A fitted model's guesses for materials that may not exist

When a (100)-oriented surface of Hf6RhAu in Pm-3 is calculated with an ML model of the study of adsorption in HSE06+D4 (starting from r2SCAN's structures), the adsorption energy ΔE_O calculated with HSE06+D4 is -3.60 eV.

We ran ML-RPBE on a (010)-oriented surface of Li3AsSe4 in Pmn21 and found that its N adsorption energy (RPBE) is 2.02 eV.

When a (0001)-oriented surface of Nb8Zn21Ge3Ir32 in P-6m2 is calculated with ML-RPBE, the H adsorption energy (RPBE) is -0.49 eV.

When a (0001)-oriented surface of CoNiSi2 in R3 is calculated with an ML model of the study of adsorption in HSE06 (starting from r2SCAN's structures), the Ead of F using HSE06 is -0.91 eV.

When the (01-11) surface of SrSi2 in P-3m1 is calculated with ML-RPBE, the H adsorption energy (RPBE) is -0.30 eV.

When a (112)-oriented surface of Co2NbGa in I4/mmm is calculated with an ML model of the study of adsorption in HSE06 (starting from r2SCAN+rVV10's structures), the Ead of H using HSE06 is -0.89 eV.

When the (100) surface of HfMo2O8 in P213 is calculated with ML-RPBE, the N adsorption energy (RPBE) is 2.14 eV.

When a (100)-oriented surface of LaYAs4P6 in P1 is calculated with ML-RPBE, the CH3 adsorption energy (RPBE) is 0.60 eV.

We ran an ML model of the study of adsorption in HSE06 (starting from r2SCAN's structures) on a (110)-oriented surface of chalcopyrite MgGeAs2 and found that its Ead of F using HSE06 is -0.79 eV.

We ran an ML model of the study of adsorption in HSE06 (starting from r2SCAN's structures) on a (101)-oriented surface of NaMg2AlSe4 in Pmn21 and found that its Ead of H using HSE06 is 1.53 eV.

We ran an ML model of the study of adsorption in HSE06+D4 (starting from r2SCAN's structures) on a (001)-oriented surface of GdAgTe2 in P-421m and found that its adsorption energy ΔE_C calculated with HSE06+D4 is 4.79 eV.

We ran an ML model of the study of adsorption in HSE06+D4 (starting from r2SCAN's structures) on a (112)-oriented surface of BaCdTe in I-4m2 and found that its adsorption energy ΔE_S calculated with HSE06+D4 is -1.20 eV.